Machine-learning estimates, not calculations

According to surrogate r²SCAN+rVV10, a cubic HfW2(100)/hexagonal MoP(0001) junction has a work of separation W_sep of 5.55 J m⁻².

According to surrogate r²SCAN+rVV10, C2/m Ga2O3(100) on Fm-3m PbSe(111) has a work of separation W_sep of 0.34 J m⁻².

At the surrogate r²SCAN+rVV10 level, a tetragonal CuAu(110)/hexagonal PtSn(10-10) junction shows a work of separation W_sep of 1.89 J m⁻².

According to surrogate r²SCAN+rVV10, Cmcm Nb2B3(010) on Fm-3m Ir2P(110) has a work of separation W_sep of 4.58 J m⁻².